Estimated by a model fitted to DFT

CaF2 [Fm-3m], nearest-neighbor pair of a Ni atom at an interstitial site and a Mn_i interstitial by ML-HSE06 → pair binding energy for a Fermi level at mid-gap 0.08 eV
wurtzite AlN, S on N's site next to Y on Al's site by surrogate HSE06 → E_B (neutral) 0.17 eV